Formula & Symmetry & Functional & Estimated energy band gap [eV] \\
\hline
RhNi$_{4}$Ta & F-43m & ML-r2SCAN & 0.00 \\
Mn$_{5}$Sc$_{6}$Ge & Cmmm & ML-r2SCAN & 0.00 \\
Zr$_{2}$YN$_{5}$ & P4/mmm & ML-r2SCAN & 0.00 \\
RuAlF$_{4}$ & I4$_{1}$/amd & ML-r2SCAN & 0.05 \\
In3N4H & P4mm & ML-r2SCAN & 0.25 \\
La$_{4}$Ga$_{7}$Si$_{2}$TcIr$_{5}$ & P1 & ML-r2SCAN & 0.00 \\
Re$_{2}$CaO$_{5}$ & Cmcm & ML-r2SCAN & 0.40 \\
Be2AlCu2GeAu5 & R-3m & ML-r2SCAN & 0.00 \\